compound  symmetry  functional  result
LaSb3O14P2  R-3m, rhombohedral  ML-r2SCAN+rVV10 shifted to the HSE06 gap  E_onset (direct absorption, α = 10/μm) 5.9 eV
AuFeRu2N  F-43m, cubic  ML-r²SCAN  ε2 at 5 eV excluding the intraband (Drude) term 8.4